Task: estimate the ML-r²SCAN+rVV10 result for the Bi(0001)–N-terminated MoN(11−20) interface (remark: this method failed a lab check).
Answer: W_sep 0.42 J m-2

Task: estimate the ML-DFT (r2SCAN) result for Dy7Pt2Se2 in Imm2.
Answer: formation energy -1.29 eV atom⁻¹

Q: What does ML-r²SCAN with hybrid band edges give for 4H-SiC covered by Ta0.8Pb0.2O2.4 (remark: a learned potential made the glass; this method failed a lab check)?
A: The electron barrier height is 0.31 eV.

Task: estimate the ML-hybrid DFT (HSE06) result for substitutional Te on the Sb site in KSb in #14 (remark: further charges may be stable).
Answer: donor level (+/0) above E_v 0.66 eV

Q: What does ML-hybrid DFT (HSE06) give for Cu4Bi6F27 in Amm2?
A: The predicted E_gap is 2.92 eV.

Q: What does ML-hybrid DFT (HSE06) give for a (101)-oriented CsNa2TlHfO4 surface in #5 (from the bulk band edges)?
A: The IP is 4.71 eV.

Task: estimate the ML-r²SCAN+rVV10 result for TiC(100)/single-layer ZrS2.
Answer: unrelaxed work of separation W_sep 0.63 J m-2

Q: What does ML-DFT (r2SCAN) give for Cs2AgSbO4 in #123?
A: The optical dielectric constant calculated with r2SCAN is 4.00.